| Crystal | Space group | Case | Functional | Remark | Result |
|---|---|---|---|---|---|
| monoclinic Ag4CdSi2S7 | Cc, no. 9 | S-site F, in the growth limit that most favours this defect | ML-r2SCAN with HSE06 band edges | further charges may be stable | formation energy with the Fermi level at midgap 1.0 eV |
| orthorhombic lithium samarium yttrium telluride LiSm2YTe5 | Immm, no. 71 | Te-site Bi, in the growth limit that most favours this defect | ML-r2SCAN+rVV10 with HSE06 band edges | further charges may be stable | formation energy with the Fermi level at midgap 1.2 eV |
| TiS2 | P-3m1 | interstitial Ti, in the growth that favours it most | ML-r2SCAN+rVV10 with HSE06 band edges | further charges may be stable | formation energy with the Fermi level at midgap -0.5 eV |
| trigonal Li6In18Si6O25 | P-3, no. 147 | In-on-Si antisite, in the growth limit that most favours this defect | ML-r2SCAN with HSE06 band edges | further charges may be stable | formation energy with the Fermi level at midgap 1.8 eV |
| tetragonal magnesium ruthenium oxide Mg4RuO5 | I4/m, no. 87 | H interstitial | an ML model of the study of a defect (r2SCAN, against HSE06's band edges) | further charges may be stable | defect formation enthalpy at mid-gap EF under the growth conditions most favourable to the defect 2.6 eV |
| orthorhombic SiB3 (triboron silicide) | Imma, no. 74 | vacant Si site, in the growth limit that most favours this defect | ML-r2SCAN with HSE06 band edges | further charges may be stable | formation energy with the Fermi level at midgap 2.9 eV |
| orthorhombic CaSi6Te8 | Imm2, no. 44 | Te-site N, in the growth limit that most favours this defect | ML-r2SCAN with HSE06 band edges | further charges may be stable | formation energy with the Fermi level at midgap 2.3 eV |
| orthorhombic thallium silver sulfide TlAg2S2 | Pnma, no. 62 | Tl-site Dy, in the growth limit that most favours this defect | ML-r2SCAN with HSE06 band edges | further charges may be stable | formation energy with the Fermi level at midgap 1.4 eV |
| rhombohedral calcium hafnium oxide Ca2Hf7O16 | R-3, no. 148 | O-site F, in the growth limit that most favours this defect | ML-r2SCAN with HSE06 band edges | further charges may be stable | formation energy with the Fermi level at midgap -1.1 eV |
| rhombohedral BeIn4P4Se | R3m, no. 160 | In-site Mg, in the growth limit that most favours this defect | ML-r2SCAN+rVV10 with HSE06 band edges | further charges may be stable | formation energy with the Fermi level at midgap 0.5 eV |
| Mg3TeSe2 | Cc | Br on Se's site, in the growth that favours it most | ML-r2SCAN+rVV10 with HSE06 band edges | further charges may be stable | formation energy with the Fermi level at midgap -0.1 eV |
| CaGeO3 | I41/a | Li on Ca's site, in the growth that favours it most | ML-r2SCAN with HSE06 band edges | further charges may be stable | formation energy with the Fermi level at midgap 1.1 eV |
| rhombohedral ordered Ga0.25Al1.75O3 | R-3, no. 148 | Ga-site Na | an ML model of the study of a defect (r2SCAN, against HSE06's band edges, with one trapped carrier's self-interaction removed) | further charges may be stable | defect formation enthalpy at mid-gap EF under the growth conditions most favourable to the defect 0.9 eV |
| cubic RaSe (radium selenide) | Fm-3m, no. 225 | interstitial Ra, in the growth limit that most favours this defect | ML-r2SCAN+rVV10 with HSE06 band edges | further charges may be stable | formation energy with the Fermi level at midgap 1.2 eV |
| orthorhombic barium zinc oxide BaZn2O3 | Immm, no. 71 | Ba-on-Zn antisite, in the growth limit that most favours this defect | ML-r2SCAN with HSE06 band edges | further charges may be stable | formation energy with the Fermi level at midgap 3.7 eV |
| rhombohedral rubidium thorium iridium oxide Rb2ThIrO6 | R3, no. 146 | H interstitial, in the growth limit that most favours this defect | ML-r2SCAN with HSE06 band edges | further charges may be stable | formation energy with the Fermi level at midgap 0.0 eV |
| Cu2TiSe3 | C2/m | N on Se's site, in the growth that favours it most | ML-r2SCAN with HSE06 band edges | further charges may be stable | formation energy with the Fermi level at midgap 1.6 eV |
| Li2SrBr4 | Cmmm | La on Sr's site, in the growth that favours it most | ML-r2SCAN with HSE06 band edges | further charges may be stable | formation energy with the Fermi level at midgap -0.9 eV |
| monoclinic Tl3AsSe3 (thallium arsenic selenide) | P21/m, no. 11 | vacant Se site, in the growth limit that most favours this defect | ML-r2SCAN+rVV10 with HSE06 band edges | further charges may be stable | formation energy with the Fermi level at midgap 0.7 eV |
| monoclinic Ca4GeN4 | P21/c, no. 14 | I interstitial | an ML model of the study of a defect (r2SCAN, against HSE06's band edges) | further charges may be stable | defect formation enthalpy at mid-gap EF under the growth conditions most favourable to the defect 5.1 eV |
| tetragonal TiO2 (titania) | I41/amd, no. 141 | O-site F | an ML model of the study of a defect (r2SCAN, against HSE06's band edges) | further charges may be stable | defect formation enthalpy at mid-gap EF under the growth conditions most favourable to the defect -1.8 eV |
| CdP2 | P43212 | Pb on Cd's site | an ML model of the study of a defect (r2SCAN, against HSE06's band edges) | further charges may be stable | defect formation enthalpy at mid-gap EF under the growth conditions most favourable to the defect 0.6 eV |
| YGG (YGG) | - | Ga-site Nb | an ML model of the study of a defect (r2SCAN, against HSE06's band edges) | further charges may be stable | defect formation enthalpy at mid-gap EF under the growth conditions most favourable to the defect -0.7 eV |
| rhombohedral bismuth indium selenide BiInSe3 | R3m, no. 160 | In-site Sn, in the growth limit that most favours this defect | ML-r2SCAN+rVV10 with HSE06 band edges | further charges may be stable | formation energy with the Fermi level at midgap 0.1 eV |